Estimates for ideal, clean interfaces

Q: What does estimated r2SCAN+rVV10 give for a film of cubic ScAs(100) on SnSe(010) (Cmcm) (remark: this method failed a lab check: work of separation)?
A: The work of separation is 0.51 J/m².

Q: What does estimated r2SCAN+rVV10 give for a film of tetragonal In(101) on cubic ErMg(110)?
A: The work of separation is 2.05 J/m².

Task: estimate the estimated r2SCAN+rVV10 result for a film of cubic MgPd(110) on trigonal SrMg2N2(0001) (remark: this method failed a lab check: work of separation).
Answer: work of separation 1.33 J/m²

Task: estimate the estimated r2SCAN+rVV10 result for a film of cubic InTe(100) on tetragonal NbIr(101).
Answer: work of separation 1.88 J/m²

Task: estimate the estimated r2SCAN+rVV10 result for C2/m Al2O3(100) on P-4m2 AlInP2(001) [zincblende (100)].
Answer: work of separation 0.5 J/m²

Task: estimate the estimated r2SCAN+rVV10 result for a film of orthorhombic ZrSi(010) on cubic BeSe(100) (remark: this method failed a lab check: work of separation).
Answer: work of separation 1.52 J/m²

Q: What does estimated r2SCAN+rVV10 give for P63/mmc Sm(0001) on P63/mmc MnTe(0001) (remark: this method failed a lab check: work of separation)?
A: The work of separation is 1.38 J/m².

Q: What does estimated r2SCAN+rVV10 give for a film of orthorhombic Ni3B(001) on cubic C(111) (remark: this method failed a lab check: work of separation)?
A: The work of separation is 5.32 J/m².

Task: estimate the estimated r2SCAN+rVV10 result for the Cu(001)/Pd-terminated PdCoO2(0001) interface (remark: this method has passed no lab check, and failed one on pairs that react).
Answer: work of separation 4.42 J/m²

Task: estimate the estimated r2SCAN+rVV10 result for a film of hexagonal TaGe2(10-10) on cubic TiC(100).
Answer: work of separation 2.32 J/m²

Q: What does estimated r2SCAN+rVV10 give for P4/mmm TiAl(110) on Pmmn TaNi3(001)?
A: The work of separation is 4.07 J/m².

Task: estimate the estimated r2SCAN+rVV10 result for a film of tetragonal SnO2(100) on cubic Rb2Se(110).
Answer: work of separation 0.8 J/m²

Task: estimate the estimated r2SCAN+rVV10 result for a film of orthorhombic Li3PO4(100) on orthorhombic Ag2SO4(001).
Answer: work of separation 1.01 J/m²

Q: What does estimated r2SCAN+rVV10 give for Pnnm Pd2B(010) on C2/m Nb6C5(11-1)?
A: The work of separation is 2.89 J/m².

Task: estimate the estimated r2SCAN+rVV10 result for a film of orthorhombic Cu3Sn(021) on trigonal ZrS2(0001) (remark: this method failed a lab check: work of separation).
Answer: work of separation 0.62 J/m²

Q: What does estimated r2SCAN+rVV10 give for P6/mmm ScB2(11-20) on F-43m ZnS(100) (remark: this method failed a lab check: work of separation)?
A: The work of separation is 1.94 J/m².

Q: What does estimated r2SCAN+rVV10 give for a film of cubic CsPbF3(100) on tetragonal Ba4Sb2O(001)?
A: The work of separation is 0.61 J/m².

Task: estimate the estimated r2SCAN+rVV10 result for a film of tetragonal WSi2(001) on tetragonal Fe2B(211).
Answer: work of separation 4.04 J/m²

Task: estimate the estimated r2SCAN+rVV10 result for P-4m2 AlGaAs2(100) [zincblende (110)] on I41/a BaMoO4(001).
Answer: work of separation 0.86 J/m²

Task: estimate the estimated r2SCAN+rVV10 result for a film of rhombohedral MoB2(10-11) on orthorhombic BiF3(100) (remark: this method failed a lab check: work of separation).
Answer: work of separation 1.76 J/m²

Task: estimate the estimated r2SCAN+rVV10 result for R-3m SrSn2As2(0001) on I222 Ag2BaSnSe4(010) (remark: this method failed a lab check: work of separation).
Answer: work of separation 0.38 J/m²

Task: estimate the estimated r2SCAN+rVV10 result for C2/c Ta2O5(100) on Pmn21 Cu2ZnSiS4(010).
Answer: work of separation 0.42 J/m²

Task: estimate the estimated r2SCAN+rVV10 result for a film of hexagonal Cr2AlC(0001) on rhombohedral NaInSe2(10-11) (remark: this method failed a lab check: work of separation).
Answer: work of separation 2.28 J/m²

Q: What does estimated r2SCAN+rVV10 give for a film of cubic HfMo2(110) on cubic ZnTe(110) (remark: this method failed a lab check: work of separation)?
A: The work of separation is 2.25 J/m².

Task: estimate the estimated r2SCAN+rVV10 result for a film of cubic BaF2(110) on monoclinic As2Se3(010).
Answer: work of separation 0.35 J/m²

Q: What does estimated r2SCAN+rVV10 give for a film of tetragonal FeNi(001) on orthorhombic YAlO3(100) (remark: this method failed a lab check: work of separation)?
A: The work of separation is 1.9 J/m².

Q: What does estimated r2SCAN+rVV10 give for a film of rhombohedral AlF3(11-20) on orthorhombic Pb3O4(100)?
A: The work of separation is 0.94 J/m².

Q: What does estimated r2SCAN+rVV10 give for I4/mcm Ir3Si(001) on Fm-3m TaC(100)?
A: The work of separation is 3.77 J/m².

Task: estimate the estimated r2SCAN+rVV10 result for a film of rhombohedral Sr2NI(0001) on triclinic Bi4O7(010).
Answer: work of separation 0.2 J/m²

Task: estimate the estimated r2SCAN+rVV10 result for a film of cubic SrTl(100) on tetragonal Ba2CaWO6(001) (remark: this method failed a lab check: work of separation).
Answer: work of separation 1.99 J/m²

Q: What does estimated r2SCAN+rVV10 give for the Al3Sc(111)/MoB2(01−12) interface (remark: this method has passed no lab check, and failed one on pairs that react)?
A: The work of separation is 3.18 J/m².

Task: estimate the estimated r2SCAN+rVV10 result for a film of hexagonal Ru(0001) on orthorhombic InGaN2(010) [wurtzite (10-10)] (remark: this method failed a lab check: work of separation).
Answer: work of separation 2.59 J/m²